# Neural-network predictions for real and hypothetical materials (not calculations)

We ran ML-HSE06 on the W self-interstitial in WSe2 (P63/mmc) (remark: further charges may be stable) and found that its E(0/-1) - E_VBM is 1.4 eV.
When the N self-interstitial in Ge2ON2 (I4/mmm) is calculated with ML-r2SCAN with HSE06 band edges (remark: further charges may be stable), the E(0/-1) - E_VBM is 2.7 eV.
When P on Se's site in HfSe3 (P21/m) is calculated with ML-DD-RSH-CAM (remark: further charges may be stable), the E(0/-1) - E_VBM is 0.5 eV.
When a P dopant on a Se site in RbDySe2 (R-3m) is calculated with ML-r2SCAN+rVV10 with HSE06 band edges (remark: further charges may be stable; 4f levels left out), the E(0/-1) - E_VBM is 0.9 eV.
We ran ML-r2SCAN+rVV10 with HSE06 band edges on interstitial Te in Li2TeS2 (I41md) (remark: further charges may be stable) and found that its E(0/-1) - E_VBM is 1.6 eV.
We ran ML-HSE06 on K on Sr's site in Sr5Si2N6 (C2/c) (remark: further charges may be stable) and found that its E(0/-1) - E_VBM is 0.4 eV.
We ran ML-r2SCAN with HSE06 band edges on the As self-interstitial in Li6In3Ga3As28 (P-3) (remark: further charges may be stable) and found that its E(0/-1) - E_VBM is 0.5 eV.
We ran ML-DD-RSH-CAM on a S-site vacancy in Hg5SeS4 (I-4m2) (remark: further charges may be stable) and found that its E(0/-1) - E_VBM is 0.7 eV.
When Co on Al's site in Cu2Al2Te3Se (C2) is calculated with ML-HSE06 (remark: further charges may be stable), the E(0/-1) - E_VBM is 0.0 eV.
When the Be self-interstitial in K2BeH4 (Pnma) is calculated with ML-HSE06 (remark: further charges may be stable), the E(0/-1) - E_VBM is 5.0 eV.
When a S-site vacancy in ScPS4 (P-1) is calculated with ML-r2SCAN+rVV10 with HSE06 band edges (remark: further charges may be stable), the E(0/-1) - E_VBM is 2.5 eV.
When a Hg-site vacancy in Ag2HgGeS4 (Pmn21) is calculated with ML-HSE06 (remark: further charges may be stable), the E(0/-1) - E_VBM is 0.3 eV.
When a C antisite on the Hf site in Hf(CN2)2 (R-3) is calculated with ML-DD-RSH-CAM (remark: further charges may be stable), the E(0/-1) - E_VBM is 3.7 eV.
We ran ML-r2SCAN with HSE06 band edges on a La-site vacancy in Ba13NaLa2As5Se5S4 (C2/m) (remark: further charges may be stable) and found that its E(0/-1) - E_VBM is 0.5 eV.
We ran ML-DD-RSH-CAM on a S antisite on the Sm site in Sm4GaSbS9 (Aea2) (remark: further charges may be stable; 4f levels left out) and found that its E(0/-1) - E_VBM is 1.2 eV.
We ran ML-r2SCAN with HSE06 band edges on an Al dopant on a Si site in MgSiP2 (I-42d) (remark: further charges may be stable) and found that its E(0/-1) - E_VBM is 0.2 eV.